Surrogate-model predictions

Within ML-HSE06, Mn migration by the interstitial mechanism in AlN in P63mc (wurtzite, charge 0) is found to have a diffusion barrier of 1.19 eV.